Properties predicted by machine learning (not simulated directly):

Cu6P4S9 in P-42m, tetragonal by ML-r²SCAN -> estimated direct band gap 1.28 eV
La10Ti2Ge8N12O17 in P21 by ML-GW (G0W0@HSE06) -> estimated direct band gap 4.68 eV
Ba12Zr3SiO16 in Ccc2, orthorhombic by ML-HSE -> estimated direct band gap 0.79 eV
HgH2SBr2 in Cmc21 by ML-HSE -> estimated direct band gap 3.27 eV
Ag3GaSe2 in R-3m, rhombohedral by ML-r²SCAN -> estimated direct band gap 0.77 eV
CuZnPdO4 in Imma, orthorhombic by ML-r²SCAN -> estimated direct band gap 0.55 eV
NiVIn4 in I-4, tetragonal by ML-r²SCAN+U -> estimated direct band gap 0.45 eV
C9H13NOS2 in P4mm by ML-HSE -> estimated direct band gap 3.86 eV
K8Cr3TeO16 in Pm, monoclinic by ML-r²SCAN+U -> estimated direct band gap 2.87 eV
P4H11NO4 in Pca21 by ML-HSE -> estimated direct band gap 6.90 eV
PrBi3Se6 in P21/m, monoclinic by ML-r²SCAN+rVV10 (remark: 4f levels left out) -> estimated direct band gap 1.29 eV
N8H10I2 in C2/c, monoclinic by ML-r²SCAN+rVV10 -> estimated direct band gap 4.27 eV
Rb4SnSiS6 in Cm by ML-HSE -> estimated direct band gap 3.52 eV
Ga2Ni2O5 in Pna21, orthorhombic by ML-r²SCAN+U -> estimated direct band gap 2.22 eV
C18H12CuIN6Se2 in P-1, triclinic by ML-r²SCAN+rVV10 -> estimated direct band gap 1.17 eV
NaY2NbN4 in Fmm2, orthorhombic by ML-r²SCAN -> estimated direct band gap 1.66 eV
Fr2TlCrCl6 in Fm-3m, cubic by ML-r²SCAN+U+rVV10 -> estimated direct band gap 2.48 eV
LiGaSnF6 in P312, trigonal by ML-r²SCAN+U -> estimated direct band gap 4.74 eV
K2AcPuO6 in Fm-3m, cubic by ML-r²SCAN+U -> estimated direct band gap 2.18 eV
TbHfNbN4 in P21/m, monoclinic by ML-r²SCAN (remark: 4f levels left out) -> estimated direct band gap 1.23 eV
scandium selenite in P-1, triclinic by ML-HSE -> estimated direct band gap 5.52 eV
CuCsSe2 in I-42m, tetragonal by ML-r²SCAN+rVV10 -> estimated direct band gap 0.74 eV
LiBaS2 in R-3m, rhombohedral by ML-HSE -> estimated direct band gap 2.63 eV
Ca6SiO8 in P63mc, hexagonal by ML-GW (G0W0@r²SCAN) -> estimated direct band gap 5.39 eV